{"compound": "PbTiO₃/NaNbO₃ interface (substrate: Sr₀.₅Pb₀.₅Zr₀.₂₅Sn₀.₇₅O₃(001))", "method": "an ML model of a dielectric-dependent hybrid with spin–orbit coupling", "remark": "this method failed a lab check", "electron barrier from the first layer into the second [eV]": -0.21}
{"compound": "MnNdY", "space_group": "No. 62", "method": "ML-DFT (r2SCAN)", "remark": "4f levels left out", "predicted band gap [eV]": 0.00}
{"compound": "Mg₂S₈VY₃", "space_group": "No. 166", "method": "ML-G0W0 with spin-orbit coupling", "predicted band gap [eV]": 1.89}
{"compound": "ML PdS₂ contacted by Au(111)", "method": "ML-r²SCAN+rVV10", "unrelaxed work of separation [J/m²]": 0.69}
{"compound": "GeO₂(101̄1) (P3₂21) covered by BaTe(100), coincidence cell 2", "method": "ML-r²SCAN+rVV10 with HSE06 band edges", "valence offset (film less substrate) [eV]": 3.24}
{"compound": "ML WSe₂ channel with an a-TaO₂.₁₄N₀.₂₄ dielectric", "method": "ML-r²SCAN with hybrid band edges", "remark": "a learned potential made the glass; this method failed a lab check", "electron barrier [eV]": 0.14}
{"compound": "Ba2BiNbO6", "space_group": "C2/m", "system": "Bi and Nb on each other's sites, charge: 0", "method": "ML-DFT (r2SCAN)", "energy to exchange two nearby atoms [eV]": 0.64}
{"compound": "CaGa₄Pt", "space_group": "No. 63", "system": "(010) facet", "method": "ML-DFT (r2SCAN)", "work function [eV]": 4.23}